Values estimated by a neural network for known or invented materials (not first-principles results).

We ran ML-r²SCAN+rVV10 on non-crystalline SiO2-Bi2O3-TiO2 (25 mol% Bi2O3 and 12.5 mol% TiO2, balance SiO2) (remark: a learned potential made the glass) and found that its formation energy is -2.4 eV/atom.